Machine-learning estimates, not calculations

bulk 2H-MoS2, Ga_Mo-V_Mo complex / ML-estimated HSE06 (remark: shallow levels aren't counted) / -2/-3 thermodynamic level (from VBM) 0.87 eV
hexagonal La2O3 in P-3m1, extra Cu atom between lattice sites with one Re atom in place of a host La atom as its nearest neighbour / ML-estimated HSE06 (remark: shallow levels aren't counted) / transition level for -1/-2 relative to the VBM 4.57 eV